Estimated by a model fitted to DFT

Within ML-HSE06, Ag on Zn's site next to B on Zn's site in B4 ZnO is found to have a pair binding energy for Ag_{Zn}^× + B_{Zn}^• → (Ag_{Zn}-B_{Zn})^• (positive if bound) of 0.49 eV. Within estimated HSE06, the Cd_{Hf}-Cu_{i} associate in monoclinic hafnium dioxide [P21/c, monoclinic] is found to have a pair binding energy for Cd_{Hf}′′ + Cu_{i}^• → (Cd_{Hf}-Cu_{i})′ (positive if bound) of 0.96 eV. Within ML-estimated HSE06, the La_{Zr}-P_{O} associate in m-zirconium oxide is found to have a pair binding energy for La_{Zr}′ + P_{O}^••• → (La_{Zr}-P_{O})^•• (positive if bound) of 1.14 eV. The Ag_{Si}-Ni_{i} associate in elemental silicon-I was studied in ML-HSE06, where its pair binding energy for Ag_{Si}^• + Ni_{i}^× → (Ag_{Si}-Ni_{i})^• (positive if bound) equals 0.84 eV. Ti on Ga's site next to interstitial H in zinc-blende GaAs [F-43m] was studied in ML-estimated HSE06, where its pair binding energy for Ti_{Ga}^× + H_{i}′ → (Ti_{Ga}-H_{i})′ (positive if bound) equals 0.45 eV. Within ML-estimated HSE06, the V_{Zn}-O_{i} associate in indium gallium zinc oxide [P2/m, monoclinic] (ordered alloy structure) is found to have a pair binding energy for V_{Zn}′ + O_{i}^× → (V_{Zn}-O_{i})′ (positive if bound) of 1.63 eV. Zn on Si's site next to interstitial N in 4H-SiC [P63mc] was studied in surrogate HSE06, where its pair binding energy for Zn_{Si}^× + N_{i}^• → (Zn_{Si}-N_{i})^• (positive if bound) equals 1.95 eV. Within ML-estimated HSE06, Ta on Hf's site next to W on Hf's site in HfZrO4 [Pc] (an ordered alloy) is found to have a pair binding energy for neutral defects (positive if bound) of 0.22 eV.